Within ML-r2SCAN, CsScNb2O7 [Cmcm] (at 300 K) is found to have a lattice thermal conductivity at a grain size of 100 nm of 2.95 W m-1 K-1.
Fm-3m RbF(100) on Pmn21 Ag3PSe4(010) was studied in ML-r2SCAN+rVV10, where its shortest nearest-neighbor distance across the interface equals 2.87 Å.